# Machine-learning estimates (not first-principles results)

ML-HSE06 run on At10GaKMgRb4 [C2/c, monoclinic], C dopant on an At site (remark: further charges may be stable) finished: (0/1-) thermodynamic transition level above the valence band edge = 1.19 eV
ML-r2SCAN run on O-terminated diamond (001)–LuSi interface finished: energy per unit interface area = -4.50 J/m^2
ML-HSE06 run on C10H9NO2Se [P-1, triclinic] finished: predicted bandgap = 3.31 eV
ML-r2SCAN+rVV10 with HSE06 band edges run on hexagonal Ti2GaC (0001)/rhombohedral MoS2 (0001) interface (remark: this method failed a lab check) finished: n-type Schottky barrier height = 0.60 eV
ML-r2SCAN+rVV10 run on AgPS2 [C2/c, monoclinic], (010) slab finished: surface energy = 0.29 J/m^2
ML-HSE06 run on AsRaRbS4 [P2_1/m, monoclinic], Sb dopant on an As site (remark: further charges may be stable) finished: (0/1-) thermodynamic transition level above the valence band edge = 2.56 eV
ML-r2SCAN run on Sc6RuIn3 [P21/m] finished: rigidity modulus = 38.0 GPa
ML-DD-RSH-CAM run on In2N4Sr3 [C2/c, monoclinic], missing N atom (remark: further charges may be stable) finished: (1+/0) thermodynamic transition level above the valence band edge = 2.04 eV
ML-r2SCAN run on BaLa2N6Nb2 [I4/mmm, tetragonal] (remark: without LO-TO splitting) finished: ω_max(Γ) = 802 cm^-1
ML-RPBE run on As2CuNi [P-3m1, trigonal], (10-12) slab finished: RPBE E_ad(OOH) = 3.86 eV
ML-r2SCAN+rVV10 on a learned potential's paths run on Bi2OS2 [Immm], Bi migration by the vacancy mechanism, charge: 3, path: the easiest finished: diffusion barrier = 0.82 eV
ML-PBEsol run on Ho3Ge2Si3 [P-62c], (10-12) surface finished: electron work function = 3.85 eV